# Learned estimates of DFT results for possibly hypothetical materials (not simulated directly)

Crystal; Symmetry; Method; Result
orthorhombic Ge2YFe2AlO7; Ima2; ML-r2SCAN+U and HSE06; electronic permittivity 4.33
orthorhombic Ca7MgSiGe7O24; Pnma; ML-DFT (r2SCAN); electronic permittivity by r2SCAN 3.34
triclinic Na3SrGe2OsSe2O6; P-1; ML-hybrid DFT (HSE06); electronic permittivity 3.76
triclinic Zn6Ag3Bi2Te8AsS4; P1; ML-DFT (r2SCAN); electronic permittivity by r2SCAN 11.1
rhombohedral CMg2; R-3m; ML-DFT (r2SCAN); electronic permittivity by r2SCAN 8.02
Cs3FeO3; P21/c; ML-r2SCAN+U and HSE06; electronic permittivity 3.36
KRb3Mg2F8; Pnma; ML-DFT (r2SCAN); electronic permittivity by r2SCAN 1.97
orthorhombic SrLa2Se4; Pmmn; ML-r2SCAN and r2SCAN+rVV10; electronic permittivity 6.24
Cs6Al10Ag4S15O5; Pnnm; ML-DFT (r2SCAN); electronic permittivity by r2SCAN 3.69
orthorhombic Ac2AsI3; Pbcn; ML-DFT (r2SCAN); electronic permittivity by r2SCAN 5.84
TmTeBr; Pmmn; ML-DFT (r2SCAN); electronic permittivity by r2SCAN 5.49
monoclinic RbGdP4O12; P21/c; ML-hybrid DFT (HSE06); electronic permittivity 2.51
trigonal CaMg5Sb4; P-3m1; ML-r2SCAN and r2SCAN+rVV10; electronic permittivity 10.1
trigonal LaNb3Sb3P3S24; P-3; ML-DFT (r2SCAN); electronic permittivity 6.83
tetragonal GaMoO4Br; P4/nmm; ML-r2SCAN+U and HSE06; electronic permittivity 3.47
Y3NbO7; Cmcm; ML-hybrid DFT (HSE06); electronic permittivity 4.21